Crystal & Symmetry & System & Functional & Result \\
\hline
CrI$_{2}$ & C2/m & (100)-oriented surface, from the bulk band edges & ML-HSE06 hybrid DFT & EA 3.9 eV \\
CsKCd$_{2}$F$_{6}$ & P4/mmm & - & ML-r2SCAN + spin-orbit coupling & spin-splitting coefficient α$_{VB}$ 0.000 eV Å \\
Na$_{2}$Pd$_{4}$AuBi & R$\bar{3}$m & - & ML-r2SCAN meta-GGA & product of resistivity and electron mean free path along the most favourable axis 14 ×10⁻¹⁶ Ω m² \\
Cs$_{2}$PtSe$_{2}$ & Immm & - & ML-r2SCAN+rVV10 & vibrational contribution to the free energy at 298 K -65 meV atom⁻¹ \\
AlSb(100) (F$\bar{4}$3m) with a VP(10$\bar{1}$0) (P6$_{3}$/mmc) overlayer, fit 2 & - & - & ML-r2SCAN+rVV10 & minimum distance across the interface d$_{min}$ 2.4 Å \\
In10CuTe13 & R-3m & - & ML-r2SCAN+rVV10 & single-crystal elastic constant C12 31 GPa \\
BaPb$_{2}$Se$_{3}$ & C2/m & - & ML-r2SCAN+rVV10 & E-modulus 57 GPa \\
ZnMnTa$_{2}$O$_{8}$ & C2 & - & ML-r2SCAN+U & effective electron mass in the c direction 6 m₀ \\